Wherever a method is named below, the value is a machine-learned estimate of what it would give, not a calculation or measurement. Some random noise has been added.

For the segregation energy per dopant atom of Cu at an interstitial site where Zr2Si meets SiGe(001) (remark: an idealized interface), ML-predicted r2SCAN meta-GGA yields -1.49 eV.
If you need the dopant segregation energy for Te on the Ge sublattice located at the Ge(001)/LaGe boundary (remark: an idealized interface), ML-predicted r2SCAN meta-GGA gives -3.26 eV.
Next is Ga occupying one Si site at the interface between ScGe and SiGe(001) (remark: an idealized interface), where ML-predicted r2SCAN meta-GGA puts the interface segregation energy at -0.70 eV.
ML-predicted r2SCAN meta-GGA predicts the segregation energy (negative when the best interface site is more stable than a site inside the semiconductor) for the La5Si3/Si(001) heterointerface hosting an extra Ti atom between lattice sites (remark: an idealized interface) to be about -1.3 eV.
